Estimates, from a fitted model

Columns: ML-estimated melting point [K]; ML-estimated bulk modulus K [gigapascals]; ML-estimated thermal conductivity λ [W/(cm K)]; ML-estimated volume per atom V₀ [Å³/atom]; ML-estimated Debye temperature [K]
SB2 1909 128 0.84 10.70 911
Zr5Si 1914 109 0.072 21.2 321
FeZnNi2 1323 157 0.76 11.95 352
NiRbI3 875 15.7 0.0067 35.3 121
NiSeSi 1251 116 0.054 15.46 399
Pd2Cu 1484 173 0.88 13.85 293
Yb0.5Gd1.5Pb 1704 52 0.0278 29.8 173
PtSr 1750 65 0.384 26.0 195
Ag6Fe2O5 1082 92 0.0150 13.99 210
Ag0.75Te0.25 1047 65 0.071 20.7 160
Sr2GeTe2S2 1302 35.2 0.0087 29.1 206
HfCu2 1439 133 0.237 14.97 283
Mn9S2 1419 102 0.0427 13.44 394
OCl2 228 8.8 0.0239 22.5 158
VOBr3 392 10.9 0.0089 26.8 139
Ni3Zr5 1419 116 0.070 18.23 237
Im-3m HoSc 1591 46.6 0.123 27.9 224
Dy6NbTl3S13 1534 56 0.0075 24.2 224
Hf3SeO9 1934 173 0.0322 12.13 412
Rh9Ru8Gd26 1231 75 0.0492 23.5 188
BiNi3 1228 142 0.172 13.88 250
Cd(BF4)F 687 33.5 0.0189 12.88 260
PSe2 663 15.7 0.0284 26.8 157
Ca3Cu10W2 1198 101 0.274 16.15 269